Estimated by a model fitted to DFT

Q: What does ML-hybrid DFT (HSE06) give for a Ge–Fe defect pair (Ge_La–Fe_La) in hexagonal lanthanum(III) oxide [P-3m1, No. 164]?
A: The binding energy Eb (energy cost of separating the pair) for Fe_La (q = -1) + Ge_La (q = -3) -> (Fe_La–Ge_La) (q = -4) is 0.18 eV.

Task: estimate the ML-hybrid DFT (HSE06) result for a Sn–La defect pair (Sn_Zr–La_Zr) in baddeleyite (zirconium oxide) (remark: shallow levels aren't counted).
Answer: (-1/0) CTL above the VBM 0.93 eV

Q: What does ML-predicted hybrid DFT (HSE06) give for Mn on Ga's site next to interstitial Fe in beta-Ga2O3 [C2/m]?
A: The binding energy Eb (energy cost of separating the pair) for Mn_Ga (q = 0) + Fe_i (q = +1) -> (Mn_Ga–Fe_i) (q = +1) is 0.52 eV.

Task: estimate the surrogate hybrid DFT (HSE06) result for a Nb–Li defect pair (Nb_W–Li_W) in 2H-tungsten(IV) selenide [P63/mmc, No. 194] (remark: shallow levels aren't counted).
Answer: (-2/-1) CTL above the VBM 0.75 eV

Q: What does ML-estimated DFT (r2SCAN) give for interstitial Ni (Ni_i) diffusion in polar orthorhombic hafnium dioxide [Pca21, No. 29] (triply positive)?
A: The migration barrier is 2.8 eV.

Task: estimate the ML-hybrid DFT (HSE06) result for a B–Ag defect pair (B_C–Ag_C) in cubic diamond (carbon).
Answer: binding energy Eb (energy cost of separating the pair) for neutral defects 3.36 eV

Q: What does surrogate hybrid DFT (HSE06) give for a H–C defect pair (H_i–C_O) in rutile germanium oxide?
A: The binding energy Eb (energy cost of separating the pair) for C_O (q = +6) + H_i (q = +1) -> (C_O–H_i) (q = +7) is -1.59 eV.

Q: What does ML-estimated hybrid DFT (HSE06) give for a Cl–Be defect pair (Cl_i–Be_i) in CuAu-I ordered GaInAs2 (ordered alloy phase)?
A: The binding energy Eb (energy cost of separating the pair) for Be_i (q = +2) + Cl_i (q = -1) -> (Be_i–Cl_i) (q = +1) is 0.97 eV.

Q: What does surrogate hybrid DFT (HSE06) give for a Na–N defect pair (Na_i–N_i) in wurtzite gallium(III) nitride [P63mc, No. 186]?
A: The binding energy Eb (energy cost of separating the pair) for N_i (q = +1) + Na_i (q = +1) -> (N_i–Na_i) (q = +2) is -0.38 eV.

Q: What does surrogate hybrid DFT (HSE06) give for a Si–Ge defect pair (Si_Zn–Ge_Zn) in wurtzite zinc(II) oxide?
A: The binding energy Eb (energy cost of separating the pair) for Ge_Zn (q = 0) + Si_Zn (q = +2) -> (Ge_Zn–Si_Zn) (q = +2) is 0.06 eV.

Q: What does surrogate hybrid DFT (HSE06) give for a Sb–Be defect pair (Sb_Si–Be_Si) in diamond cubic elemental silicon?
A: The binding energy Eb (energy cost of separating the pair) for Be_Si (q = -2) + Sb_Si (q = +1) -> (Be_Si–Sb_Si) (q = -1) is 1.14 eV.

Task: estimate the estimated hybrid DFT (HSE06) result for Hf on Al's site next to Na on Al's site in α-Al2O3 [R-3c] (remark: shallow levels aren't counted).
Answer: (-3/-2) CTL above the VBM 8.1 eV

Q: What does ML-predicted DFT (r2SCAN) give for interstitial Al (Al_i) diffusion in β-trisilicon tetranitride [P63/m, No. 176] (singly negative)?
A: The migration barrier is 0.52 eV.

Task: estimate the ML-predicted DFT (r2SCAN) result for interstitial Cd (Cd_i) diffusion in bixbyite yttrium(III) oxide [Ia-3, No. 206] (net charge 0).
Answer: migration barrier 0.72 eV

Q: What does ML-predicted hybrid DFT (HSE06) give for a vacancy–Ga defect pair (Vac_Ca–Ga_Ca) in CaF2 (calcium difluoride) [Fm-3m, No. 225] (remark: shallow levels aren't counted)?
A: The (-3/-1) CTL above the VBM is 7.98 eV.

Task: estimate the estimated hybrid DFT (HSE06) result for C on Si's site next to Na on Si's site in alpha-quartz SiO2 [P3221] (remark: shallow levels aren't counted).
Answer: (-2/-1) CTL above the VBM 3.43 eV

Task: estimate the estimated hybrid DFT (HSE06) result for Ba on Cu's site next to Na on Cu's site in Cu2O [Pn-3m].
Answer: binding energy Eb (energy cost of separating the pair) for neutral defects 0.16 eV

Task: estimate the ML-predicted hybrid DFT (HSE06) result for a Na–La defect pair (Na_Hf–La_Zr) in HfZrO4 (hafnium zirconate) [Pc, No. 7] (ordered alloy phase) (remark: shallow levels aren't counted).
Answer: (-2/-1) CTL above the VBM 1.29 eV

Q: What does estimated DFT (r2SCAN) give for diffusion of O-site F via O vacancies in wurtzite beryllia [P63mc, No. 186] (singly positive)?
A: The migration barrier is 4.85 eV.

Task: estimate the surrogate hybrid DFT (HSE06) result for a C–Lu defect pair (C_i–Lu_Si) in 4H-carborundum.
Answer: binding energy Eb (energy cost of separating the pair) for neutral defects 2.09 eV

Q: What does ML-predicted hybrid DFT (HSE06) give for a Cu–As defect pair (Cu_i–As_Ga) in cubic gallium(III) phosphide (remark: shallow levels aren't counted)?
A: The (-1/+1) CTL below the CBM is 0.36 eV.

Task: estimate the surrogate DFT (r2SCAN) result for diffusion of Ta-site C via Ta vacancies in WC-type tantalum mononitride [P-6m2, No. 187].
Answer: migration barrier 3.43 eV

Task: estimate the estimated hybrid DFT (HSE06) result for a Ni–S defect pair (Ni_i–S_As) in cubic gallium(III) arsenide.
Answer: binding energy Eb (energy cost of separating the pair) for S_As (q = +1) + Ni_i (q = 0) -> (S_As–Ni_i) (q = +1) 0.09 eV

Task: estimate the ML-estimated hybrid DFT (HSE06) result for an Y–C defect pair (Y_In–C_In) in bixbyite indium sesquioxide [Ia-3, No. 206] (remark: shallow levels aren't counted).
Answer: (+1/+2) CTL below the CBM 2.08 eV

Task: estimate the estimated hybrid DFT (HSE06) result for a S–H defect pair (S_i–H_i) in 2H-tungsten disulphide [P63/mmc, No. 194] (remark: shallow levels aren't counted).
Answer: (0/+1) CTL above the VBM 0.55 eV

Task: estimate the surrogate DFT (r2SCAN) result for interstitial Fe (Fe_i) diffusion in diamond-cubic germanium [Fd-3m, No. 227] (doubly positive).
Answer: migration barrier 0.45 eV

Task: estimate the ML-hybrid DFT (HSE06) result for interstitial Co (Co_i) diffusion in hexagonal boron nitride [P63/mmc, No. 194] (triply positive).
Answer: migration barrier 0.74 eV

Task: estimate the ML-predicted hybrid DFT (HSE06) result for a P–Al defect pair (P_O–Al_Sn) in rutile stannic oxide.
Answer: binding energy Eb (energy cost of separating the pair) for neutral defects 2.22 eV

Q: What does surrogate hybrid DFT (HSE06) give for P on Zn's site next to S on Se's site in zinc-blende ZnSe [F-43m]?
A: The binding energy Eb (energy cost of separating the pair) for P_Zn (q = +1) + S_Se (q = 0) -> (P_Zn–S_Se) (q = +1) is 0.37 eV.

Q: What does estimated hybrid DFT (HSE06) give for Li on In's site next to S on P's site in zinc-blende InP [F-43m] (remark: shallow levels aren't counted)?
A: The (-1/0) CTL below the CBM is 1.26 eV.

Q: What does estimated hybrid DFT (HSE06) give for Ag on Hf's site next to I on O's site in HfSiO4 [I41/amd]?
A: The binding energy Eb (energy cost of separating the pair) for Ag_Hf (q = -2) + I_O (q = +1) -> (Ag_Hf–I_O) (q = -1) is 2.21 eV.

Task: estimate the ML-estimated hybrid DFT (HSE06) result for interstitial As (As_i) diffusion in zinc blende ZnTe [F-43m, No. 216] (doubly positive).
Answer: migration barrier 0.69 eV